Surrogate-model predictions

GaP, (Li(Ga) + W(Ga)) complex by ML-predicted HSE06 -> association energy ((Li(Ga)–W(Ga))′′ formed from Li(Ga)′′ + W(Ga)×, positive means attraction) 0.21 eV